Machine-learning estimates, not calculations

C on Si's site next to Na on C's site in 4H-SiC was studied in surrogate HSE06 (remark: shallow levels aren't counted), where its position of the -1/-2 level above the VBM equals 2.22 eV.

Within ML-estimated HSE06, a Mn_Hf substitution beside In substituting for Hf in monoclinic HfO2 (remark: shallow levels aren't counted) is found to have a thermodynamic charge transition level (0/-1) from the valence band of 1.35 eV.

Within ML-predicted HSE06, Sc on La's site next to a vacancy of La in rhombohedral LaAlO3 [R-3c] (remark: shallow levels aren't counted) is found to have a ε(+1/0) referenced to the valence band edge of 0.34 eV.

Within surrogate HSE06, an extra Ni atom between lattice sites with a single Ag atom replacing Si as its nearest neighbour in silicon (remark: shallow levels aren't counted) is found to have a ε(0/-1) above the valence band maximum of 0.69 eV.